At the ML-HSE level, Sm<sub>2</sub>CuS<sub>2</sub>O<sub>14</sub>Pu<sub>2</sub> in P-1 (remark: 4f levels left out) shows a predicted energy gap of 3.09 eV. According to ML-r²SCAN, the (001) surface plane of CuGe in Pmma has a work function φ of 4.55 eV. According to ML-r²SCAN, Pd-doped Ru at 600 K has a segregation free energy at grain boundaries (ΔF<sub>seg</sub>) of -0.38 eV. At the ML-r2SCAN+rVV10 level, a CoAl(110)/Mo<sub>2</sub>C(111) stack (remark: this method failed a lab check) shows a work of interfacial separation per unit area of 3.30 J/m^2. According to ML-r²SCAN, the (11-21) surface plane of In<sub>2</sub>ZnSc<sub>3</sub> in P-3m1 has a specific surface energy of 1.32 J/m^2. At the ML-r²SCAN level, the (10-2) surface of Ti4N in P2/m shows a work function φ of 4.04 eV. According to ML-r²SCAN, BaZn4 in Fmmm has a Drude plasma energy ħΩ_p of 4.28 eV. At the ML-r2SCAN+rVV10 on a learned potential's paths level, Ag migration by the interstitial mechanism in Ag2ZnGeSe4 in I-4 (path: the easiest) shows a migration energy barrier of 0.10 eV. According to ML-r²SCAN, the PtSi/InAlAs<sub>2</sub>(110) interface has a γ<sub>int</sub> of 0.66 J/m^2. According to ML-r2SCAN+rVV10, In<sub>2</sub>S<sub>3</sub>(001) with a GaP(111)B overlayer (remark: this method failed a lab check) has an interface separation energy of 1.29 J/m^2. At the ML-r2SCAN+rVV10 level, Mo<sub>7</sub>AgS<sub>16</sub>Cl<sub>16</sub>O<sub>6</sub> in P2<sub>1</sub> (remark: without LO-TO splitting) shows a maximum zone-center phonon frequency (no LO-TO splitting) of 978 cm^-1. According to ML-r2SCAN+rVV10, Zn<sub>3</sub>P<sub>2</sub>(001) with a ZnF<sub>2</sub>(100) overlayer (remark: this method failed a lab check) has an interface separation energy of 0.69 J/m^2. According to an ML model of the bands' velocities (r2SCAN, with PBEsol's spin-orbit correction), MnPt2Zn in I4/mmm has a ħω_p (r²SCAN) of 4.03 eV. According to ML-HSE06 with spin–orbit coupling, a GaAs/In<sub>0.375</sub>Al<sub>0.625</sub>As<sub>0.25</sub>P<sub>0.75</sub> heterostructure, coherently strained to (001)-oriented AlAs (remark: this method failed a lab check) has a ΔE<sub>c</sub> (In<sub>0.375</sub>Al<sub>0.625</sub>As<sub>0.25</sub>P<sub>0.75</sub> relative to GaAs) of 0.15 eV. According to ML-r2SCAN+rVV10, Hf<sub>5</sub>Se<sub>8</sub> in R-3c has a Drude plasma energy ħΩ_p of 3.00 eV. At the ML-DD-RSH-CAM level, B<sub>Si</sub> in Zn<sub>2</sub>Si<sub>2</sub>As<sub>3</sub>P in C2 (remark: further charges may be stable) shows a charge-state transition level (0/-1) referenced to the VBM of 0.02 eV.